Q: What does ML-r2SCAN+rVV10 give for C₁₂H₁₀Br₂Ge₂ (space group P2₁/c, no. 14)?
A: The electron effective mass m* is 2.8 m_e.